Estimates, from a fitted model

"RhGe2 (P63/mmc)","ML-estimated shear modulus","68 GPa"
"GaAlSeO6","ML-estimated band gap","5.0 eV"
"Se0.02S0.98","ML-estimated band gap","2.7 eV"
"Hf23C6","ML-estimated thermal conductivity","5.4 W/(m K)"
"Ba2MnO4","ML-estimated bulk modulus","120 GPa"
"Ca3ZnO4 [Fm-3m]","ML-estimated static dielectric constant","11.3"
"Cu2Ga0.21Ge0.79Se3","ML-estimated shear modulus","23 GPa"
"Zn4Al6SeO12","ML-estimated bulk modulus","130 GPa"
"Cs0.02Rb2.98PrCl6","ML-estimated temperature of fusion","920 K"
"CeAl2Ge2","ML-estimated Debye temperature","370 K"
"LaCrP3","ML-estimated room-temperature resistivity","125 μΩ cm"
"Bi0.08Si0.92","ML-estimated bulk modulus","100 GPa"
"Nb0.8Co0.9Rh0.1Sb","ML-estimated lattice thermal conductivity","3.62 W/(m K)"
"LiScSi2Te6","ML-estimated refractive index n","3.2"
"HfZr0.8Sn0.2O4","ML-estimated energy of formation","-3.6 eV atom⁻¹"
"Pr5Sn3N9 (Cmce)","ML-estimated direct gap","4.3 eV"